We used a machine-learned model to estimate what the named method would give for every value below; these are not calculations or measurements. Some random noise has been added.

The ML-estimated DFT-HSE06 functional places the interstitial-to-cluster binding energy for a single Zn interstitial added to a vacant site bordered by three P in substitutional positions in diamond cubic Si (Fd-3m) (remark: all defects neutral) at 4.7 eV.
Within ML-estimated DFT-HSE06, the pair binding energy (positive if bound) for neutral pair from neutral constituents for a vacancy of Ge next to Al on Ge's site in zinc-blende SiGe (F-43m, an ordered alloy) comes to 1.4 eV.
Based on ML-estimated DFT-r2SCAN, the interface segregation energy (referenced to the dopant inside the semiconductor, negative if the best interface site attracts it) for interstitial Ru sitting between the TiN film and the Si(110) surface (remark: an idealized interface) is estimated at -2.88 eV.
At the ML-estimated DFT-HSE06 level, the association energy for neutral pair from neutral constituents (> 0 is attractive) for a vacancy of La next to interstitial Fe in rhombohedral LaAlO3 (R-3c) is about 6.6 eV.
[ML-estimated DFT-HSE06] The trapping energy (energy released when the neutral cluster binds one more neutral interstitial) for the Bi3V cluster in diamond-cubic Ge (Fd-3m) with an extra Mn atom between lattice sites attached is 1.39 eV.
For a pair made of a C substitutional on F and a native F interstitial in CaF2 (Fm-3m), the pair binding energy (neutral pair from neutral constituents, energy released on pairing) at the ML-estimated DFT-HSE06 level of theory is 3.28 eV.
System: Be on Si's site next to S on Ge's site in zinc-blende SiGe (F-43m, an ordered alloy); functional: ML-estimated DFT-HSE06; binding energy (positive if they attract) (between neutral defects): 2.6 eV.
Result for Zr at an interstitial site at the interface of Pb (fcc) on Si(110) (remark: an idealized interface), ML-estimated DFT-r2SCAN level, interfacial dopant segregation energy: -1.9 eV.
The relaxed film-substrate work of separation obtained with ML-estimated DFT-r2SCAN for the Rh(001)/Sc2O3(110) (bixbyite structure) stack with F at 1.5 atoms per nm² between the layers (remark: not checked against measurements) is 1.2 J m-2.
When the In-La pair (In_Si–La_Si) in zinc blende SiGe (F-43m, long-range-ordered alloy) is treated with ML-estimated DFT-HSE06, the association energy (neutral pair from neutral constituents, isolated defects minus complex) is about 0.57 eV.
The interface segregation energy for AuCu3 on Si(001) with N substituting for Si at the interface (remark: an idealized interface), according to ML-estimated DFT-r2SCAN, is -1.43 eV.
